Formula	Space group	Case	Functional	Remark	Valence band maximum below the vacuum level [eV]
SrUSi2O8	C2/c	(10-2) surface, from the bulk band edges	ML-r²SCAN	-	7.6
monoclinic terbium oxide hydroxide(10-1) slab	-	from the bulk band edges	ML-HSE06	4f levels left out	6.4
rhombohedral BeGaAsS(11-20) slab	R3m	from the bulk band edges	ML-r²SCAN	-	5.2
rhombohedral Ca<sub>4</sub>OsO<sub>6</sub>(10-11) slab	R-3c	from the bulk band edges	ML-r²SCAN	-	2.7
monoclinic Cu<sub>2</sub>Nb<sub>8</sub>O<sub>21</sub>(100) slab	C2/m	from the bulk band edges	ML-HSE06	-	5.9
rhombohedral silver vanadium trioxide (AgVO<sub>3</sub>)	R3c	(11-23) face, from the bulk band edges	ML-HSE06	-	7.5
triclinic KYMo<sub>2</sub>O<sub>8</sub>(101) slab	P-1	from the bulk band edges	ML-r²SCAN	-	7.4
orthorhombic CaAl<sub>2</sub>SiO<sub>6</sub>(010) slab	Pbcm	from the bulk band edges	ML-HSE06	-	8.0
orthorhombic Mg<sub>3</sub>Ni<sub>2</sub>Mn<sub>3</sub>O<sub>8</sub>(010) slab	C222	from the bulk band edges	ML-HSE06	-	4.6
rhombohedral BaAg<sub>2</sub>SiS<sub>4</sub>(0001) slab	R-3m	from the bulk band edges	ML-r2SCAN+rVV10	-	4.0
YCd2SbO6	R3	(01-15) surface, from the bulk band edges	ML-r²SCAN	-	7.0
triclinic Mg<sub>4</sub>ZnS<sub>5</sub>(100) slab	P1	from the bulk band edges	ML-r2SCAN+rVV10	-	6.7
monoclinic zirconium(IV) oxide (ZrO<sub>2</sub>)	P2<sub>1</sub>/c	(10-2) face, from the bulk band edges	ML-HSE06	-	7.8
trigonal lutetium sesquioxide (Lu<sub>2</sub>O<sub>3</sub>)	P-3m1	(0001) face, from the bulk band edges	ML-r²SCAN	-	6.6
monoclinic Pb<sub>2</sub>WO<sub>5</sub>(100) slab	C2/m	from the bulk band edges	ML-r²SCAN	-	6.7
MgIn2VF6	Fm-3m	(110) surface, from the bulk band edges	ML-HSE06	-	4.6
La2ZrO5	C2/c	(001) surface, from the bulk band edges	ML-r²SCAN	-	5.1
triclinic Ca<sub>5</sub>Ti<sub>2</sub>N<sub>6</sub>(1-10) slab	P-1	from the bulk band edges	ML-HSE06	-	3.1
orthorhombic TlCdBr<sub>3</sub>(001) slab	Pnma	from the bulk band edges	ML-HSE06	-	6.6
triclinic Hf<sub>3</sub>GeO<sub>8</sub>(010) slab	P-1	from the bulk band edges	ML-HSE06	-	8.6
triclinic Sn<sub>5</sub>OSe<sub>4</sub>(01-1) slab	P1	from the bulk band edges	ML-r2SCAN+rVV10	-	4.8
YTeO4F	C2/m	(11-2) surface, from the bulk band edges	ML-r²SCAN	-	8.6
Be2FeO3Br	P4/nmm	(001) surface, from the bulk band edges	ML-HSE06	-	7.7
BaScCuS3	Cmcm	(011) surface, from the bulk band edges	ML-HSE06	-	5.7
orthorhombic Sr<sub>3</sub>ZrSe<sub>5</sub>(101) slab	Pnma	from the bulk band edges	ML-HSE06	-	5.1
monoclinic Sr<sub>2</sub>Mn<sub>3</sub>O<sub>8</sub>(31-1) slab	C2/m	from the bulk band edges	ML-HSE06	-	6.7
trigonal Cd<sub>5</sub>Te<sub>4</sub>Se(11-20) slab	P3m1	from the bulk band edges	ML-HSE06	-	5.7
trigonal Ca<sub>5</sub>AlInSb<sub>6</sub>(0001) slab	P3m1	from the bulk band edges	ML-HSE06	-	4.1
orthorhombic SnMoO<sub>4</sub>(010) slab	Pnna	from the bulk band edges	ML-r²SCAN	-	5.2
SrSb2O(PO4)2	Pnma	(001) surface, from the bulk band edges	ML-r2SCAN+U	-	6.4
CdLi2O3	Imm2	(100) surface, from the bulk band edges	ML-HSE06	-	5.8
tetragonal titanium oxide sulfate (TiO(SO<sub>4</sub>))	P4/n	(210) face, from the bulk band edges	ML-r²SCAN	-	8.9